Surrogate-model predictions

monoclinic HfO2, nearest-neighbour configuration of the O monovacancy and substitutional Li on the Hf site by ML-predicted HSE06 (remark: shallow levels aren't counted) -> +1/-1 level, VBM-referenced 1.32 eV